Within ML-r²SCAN+rVV10, the (010) surface of SrHg2Bi3S6F3 (Cmce) is found to have a surface formation energy of 0.49 J/m^2.
Within ML-r²SCAN, Ag2CaS2 (P41212) (remark: without LO-TO splitting) is found to have a highest Γ-point phonon frequency of 308 cm⁻¹.